Predictions of a model fitted to DFT:

RbK3Sn4S6 (space group P312) | ML-DD-r2SCANH with spin-orbit coupling | estimated band-gap energy 2.31 eV
PtTe2Cl6 (space group P-1) | ML-HSE06 with spin-orbit coupling | estimated band-gap energy 2.42 eV
Li18Np2Al3H24 (space group P-3m1, No. 164) | ML-HSE06 | estimated band-gap energy 0.04 eV
Be2PdO3 (space group P42/mmc) | ML-DD-RSH-CAM with spin-orbit coupling | estimated band-gap energy 3.54 eV
YbMg8V3O12 (space group P-3m1, No. 164) | ML-GW (G₀W₀@r2SCAN) | estimated band-gap energy 1.70 eV
Mg3Sn2Ge5O17 (space group C2) | ML-HSE06+D3 | estimated band-gap energy 4.62 eV
ordered In0.5Al0.5Se (space group I-42d, No. 122) | ML-HSE06 | estimated band-gap energy 1.79 eV
MnCo2Bi5Te2Au (space group P1) | ML-HSE06 | estimated band-gap energy 0.00 eV
Sr3ErCuMo6W2O20 (space group P-1, No. 2) | ML-HSE06 (remark: 4f levels left out) | estimated band-gap energy 1.72 eV
Ca3Mo2O9 (space group R-3c, No. 167) | ML-HSE06 | estimated band-gap energy 4.13 eV
Mg2P2O6 (space group C2/m) | ML-HSE06 | estimated band-gap energy 6.94 eV
AuSiSb2 (space group I-42d) | ML-HSE06+D3 | estimated band-gap energy 0.00 eV
NaLi3Nb4O12 (space group P422, No. 89) | ML-HSE06 | estimated band-gap energy 4.09 eV
In3AsP2 (space group Cc, No. 9) | ML-DD-r2SCANH with spin-orbit coupling | estimated band-gap energy 1.05 eV
Ba2Tb12GaSi3Br19 (space group Imm2, No. 44) | ML-HSE06 (remark: 4f levels left out) | estimated band-gap energy 0.17 eV
KSrScCl6 (space group P-31c, No. 163) | ML-HSE06 | estimated band-gap energy 5.83 eV